| Compound | Space group | Theory | Result |
|---|---|---|---|
| HgPtCl6 | P-31c, #163 | ML-r²SCAN+rVV10 shifted to the HSE06 gap | refractive index at 589 nm (across c) 2.27 |
| Cu2Au8Al | C2/m, #12 | ML-r2SCAN | resistivity times mean free path 11.1 ×10⁻¹⁶ Ω m² |